Machine-learning estimates, not calculations

We ran ML-HSE06 on La migration by the interstitial mechanism in ZrSiO4 [I41/amd] (zircon-type, charge +3) and found that its migration barrier is 1.35 eV. We ran ML-predicted HSE06 on diffusion of interstitial vanadium in zircon-type HfSiO4 [I41/amd] (neutral) and found that its migration barrier is 0.89 eV. We ran ML-estimated r2SCAN on Al migration by the interstitial mechanism in InGaZnO4 [P2/m] (ordered crystalline, charge +1) and found that its migration barrier is 1.3 eV. When diffusion of interstitial Ar in zinc blende GaSb [F-43m] (neutral) is calculated with surrogate HSE06, the migration barrier is 0.92 eV. We ran ML-estimated r2SCAN on diffusion of the O_Ta-V_Ta complex in WC-type TaN [P-6m2] and found that its migration barrier is 4.35 eV. We ran ML-predicted r2SCAN on diffusion of the Bi_C-V_C complex in 4H-SiC [P63mc] (-1 charge state) and found that its migration barrier is 5.08 eV. When diffusion of the Na_Al-V_Al complex in corundum Al2O3 [R-3c] (-5 charge state) is calculated with ML-r2SCAN, the migration barrier is 2.5 eV. We ran surrogate r2SCAN on diffusion of interstitial W in zinc blende CdTe [F-43m] (+2 charge state) and found that its migration barrier is 0.91 eV. When diffusion of interstitial Ti in orthorhombic Si2N2O [Cmc21] (+4 charge state) is calculated with ML-HSE06, the migration barrier is 1.19 eV. We ran estimated r2SCAN on diffusion of the Se_O-V_O complex in rutile TiO2 [P42/mnm] (+2 charge state) and found that its migration barrier is 1.82 eV. When P migration by the vacancy mechanism in Ag [Fm-3m] (fcc, on Ag's site, paired with a vacancy of Ag) is calculated with ML-estimated r2SCAN, the migration barrier is 0.74 eV. When diffusion of the W_Ga-V_Ga complex in wurtzite GaN [P63mc] (neutral) is calculated with surrogate r2SCAN, the migration barrier is 2.87 eV. When diffusion of interstitial Pt in wurtzite ZnO [P63mc] (+2 charge state) is calculated with ML-r2SCAN, the migration barrier is 1.24 eV. We ran ML-predicted HSE06 on diffusion of interstitial Ru in zinc blende InP [F-43m] (+2 charge state) and found that its migration barrier is 1.34 eV. When diffusion of the Nb_N-V_N complex in rock salt TiN [Fm-3m] is calculated with estimated r2SCAN, the migration barrier is 3.79 eV. When B migration by the vacancy mechanism in NiSi2 [Fm-3m] (fluorite-type, on Ni's site, paired with a vacancy of Ni) is calculated with surrogate r2SCAN, the migration barrier is 2.5 eV. We ran ML-predicted HSE06 on diffusion of interstitial Ti in bulk 2H-WSe2 [P63/mmc] (neutral) and found that its migration barrier is 1.35 eV. We ran estimated r2SCAN on diffusion of interstitial B in bixbyite Y2O3 [Ia-3] (+3 charge state) and found that its migration barrier is 2.02 eV. When diffusion of the Al_Zr-V_Zr complex in tetragonal ZrO2 [P42/nmc] (-5 charge state) is calculated with estimated HSE06, the migration barrier is 2.49 eV. When diffusion of interstitial Cl in rock salt MgO [Fm-3m] (+1 charge state) is calculated with ML-estimated r2SCAN, the migration barrier is 1.39 eV. We ran ML-r2SCAN on Nb migration by the interstitial mechanism in SnO2 [P42/mnm] (rutile, charge +2) and found that its migration barrier is 1.44 eV. We ran ML-predicted HSE06 on diffusion of interstitial As in ordered ferroelectric HfZrO4 [Pc] (+3 charge state) and found that its migration barrier is 2.1 eV. When diffusion of interstitial W in diamond-cubic C [Fd-3m] (+1 charge state) is calculated with ML-predicted r2SCAN, the migration barrier is 2.8 eV. When diffusion of the Ca_Si-V_Si complex in C54 TiSi2 [Fddd] is calculated with estimated r2SCAN, the migration barrier is 1.69 eV. When diffusion of the Pt_Ta-V_Ta complex in rock salt TaC [Fm-3m] is calculated with surrogate r2SCAN, the migration barrier is 4.58 eV. We ran surrogate r2SCAN on diffusion of interstitial La in β-Si3N4 [P63/m] (+1 charge state) and found that its migration barrier is 0.38 eV. We ran ML-estimated r2SCAN on diffusion of interstitial Sb in zinc blende ZnS [F-43m] (+1 charge state) and found that its migration barrier is 0.78 eV. We ran estimated HSE06 on diffusion of interstitial vanadium in bulk 2H-MoS2 [P63/mmc] (+2 charge state) and found that its migration barrier is 1.41 eV. We ran estimated HSE06 on diffusion of the Fe_Y-V_Y complex in rhombohedral YOF [R-3m] (-3 charge state) and found that its migration barrier is 2.86 eV. We ran ML-predicted r2SCAN on Si migration by the interstitial mechanism in LiTaO3 [R3c] (rhombohedral, charge 0) and found that its migration barrier is 0.93 eV. When diffusion of interstitial Ge in zinc blende ZnTe [F-43m] (neutral) is calculated with estimated r2SCAN, the migration barrier is 0.56 eV. When diffusion of interstitial Ag in α-quartz SiO2 [P3221] (+2 charge state) is calculated with ML-estimated r2SCAN, the migration barrier is 0.18 eV.